Estimates for ideal, clean interfaces

ThN(111)/TaTe2(20-1)
functional: ML-estimated r2SCAN+rVV10
ideal work of separation (W_sep): 2.33 J m⁻²

CoAl(110) deposited on TiAl-terminated Ti3AlC(111)
functional: ML-estimated r2SCAN+rVV10
remark: this method has passed no lab check, and failed one on pairs that react
separation work: 4.22 J m⁻²

P6/mmm MgB2(0001) on Pm-3m Ba3SnO(100)
functional: ML-estimated r2SCAN+rVV10
ideal work of separation (W_sep): 2.35 J m⁻²

Pt2Si(100)/BaO2(001)
functional: ML-estimated r2SCAN+rVV10
remark: this method failed a lab check: work of separation
ideal work of separation (W_sep): 0.99 J m⁻²